Within ML-r2SCAN meta-GGA, glassy molybdenum-bismuth-aluminum (39 at.% Mo, 38 at.% Bi and 23 at.% Al) (remark: a learned potential made the glass) is found to have a mass per unit volume of 8.57 g/cm³. Within ML-r2SCAN+rVV10, hafnium-silicon-arsenic glass (11 at.% Hf, 21 at.% Si and 68 at.% As) (remark: a learned potential made the glass) is found to have a mass per unit volume of 5.54 g/cm³.